A fitted model's guesses for known or invented materials.

With ML-r2SCAN meta-GGA, we obtain for Sc3BBiN (space group P-3m1, No. 164) an ωp of 4.0 eV.

With ML-r2SCAN+rVV10, we obtain for Lu (0001) deposited on cubic CdSe (110) (remark: this method failed a lab check) an ideal work of separation of 2.1 J/m^2.